Machine-learning estimates, not calculations

## Ca(111) on HfN(001) (rock salt structure)
ML-predicted r2SCAN+rVV10 results
remark: this method has passed no lab check, and failed one on pairs that react
work of separation (WoS): 1.45 J/m^2

## silica(111) (α-cristobalite structure) covered by hafnium(0001)
ML-predicted r2SCAN+rVV10 results
remark: this method failed a lab check: a work of adhesion's change between two substrates
work of separation (WoS): 2.16 J/m^2

## orthorhombic titanium monosilicide (001)/cubic hafnium carbide (100) interface
ML-predicted r2SCAN+rVV10 results
work of interfacial separation: 2.46 J/m^2

## orthorhombic copper monotelluride (001)/orthorhombic indium monosulfide (010) interface
ML-predicted r2SCAN+rVV10 results
remark: this method failed a lab check: work of separation
work of interfacial separation: 0.26 J/m^2

## B2 NdCd(110)/ε-Cu₁₅Si₄(110) interface
ML-predicted r2SCAN+rVV10 results
work of interfacial separation: 2.56 J/m^2

## cubic MgPd(100)/cubic indium antimonide (110) interface
ML-predicted r2SCAN+rVV10 results
remark: this method failed a lab check: work of separation
work of interfacial separation: 2.09 J/m^2

## Cmmm Ta5B6(010) on I-42d SiO2(110)
ML-predicted r2SCAN+rVV10 results
remark: this method failed a lab check: work of separation
work of interfacial separation: 1.96 J/m^2

## orthorhombic titanium digermanide (111)/fcc copper(111) interface
ML-predicted r2SCAN+rVV10 results
work of interfacial separation: 2.36 J/m^2

## hexagonal holmium(0001)/orthorhombic Sr₂PdO₃(001) interface
ML-predicted r2SCAN+rVV10 results
remark: this method failed a lab check: work of separation
work of interfacial separation: 2.29 J/m^2

## hexagonal chromium antimonide (101̄0)/NaCl-type lithium iodide (100) interface
ML-predicted r2SCAN+rVV10 results
remark: this method failed a lab check: work of separation
work of interfacial separation: 0.21 J/m^2

## cubic PtAl(100)/cubic LaRu₂(100) interface
ML-predicted r2SCAN+rVV10 results
work of interfacial separation: 2.96 J/m^2

## B35 CoSn(101̄0)/hexagonal titanium(0001) interface
ML-predicted r2SCAN+rVV10 results
work of interfacial separation: 4.19 J/m^2